{"compound": "YCo2SiP", "space_group": "I4mm", "method": "ML-DFT (r2SCAN)", "shear modulus [GPa]": 107}
{"compound": "Co2FeF8", "space_group": "Fmm2", "system": "at 300 K", "method": "ML-r2SCAN+U", "isotopically pure lattice thermal conductivity [W/(m·K)]": 3.5}
{"compound": "Cs2LiHg3F12", "space_group": "R-3", "method": "ML-r2SCANh", "ΔHf [eV/atom]": -1.92}
{"compound": "interface of CdS1−xSex (x = 0.1875) with InP1−xSbx (x = 0.375) on a (001) In0.3125Al0.6875As substrate", "method": "ML-HSE06+SOC", "remark": "this method failed a lab check", "VBM of CdS0.8125Se0.1875 relative to InP0.625Sb0.375 [eV]": -1.65}
{"compound": "Re(0001) on NbC(001) (rock salt structure)", "method": "ML-r2SCAN+rVV10", "remark": "this method failed a lab check", "work of interfacial separation per unit area [J m-2]": 3.69}
{"compound": "Ca3YRhO6", "space_group": "R-3c", "method": "ML-DFT (r2SCAN)", "electron effective mass [mₑ]": 5.3}
{"compound": "Tm2PbTe", "space_group": "R-3m", "system": "Tm migration by the interstitial mechanism, path: the easiest", "method": "ML-r2SCAN on a learned potential's paths", "Em [eV]": 1.01}
{"compound": "non-crystalline Y2O3–TiO2–WO3 (37.9 mol% Y2O3, 44.1 mol% TiO2, 17.9 mol% WO3)", "method": "ML-r2SCAN+rVV10", "remark": "a learned potential made the glass", "energy of formation [eV/atom]": -3.48}
{"compound": "a-Zr56Ti19Nb5B20 (at.%)", "method": "ML-DFT (r2SCAN)", "remark": "a learned potential made the glass", "mass density [g cm⁻³]": 6.05}
{"compound": "TlTaO3", "space_group": "Amm2", "method": "ML-DFT (r2SCAN)", "clamped-ion dielectric permittivity ε(∞)": 6.00}
{"compound": "P6/mmm NdGa2(10-11) on R-3m Bi(01-12)", "method": "ML-r2SCAN+rVV10", "remark": "this method failed a lab check", "interface separation energy [J m-2]": 1.11}
{"compound": "ZnO2", "space_group": "R-3m", "system": "(0001) surface, from the bulk band edges", "method": "ML-r2SCAN+U+rVV10", "ionization potential (IP) [eV]": 6.80}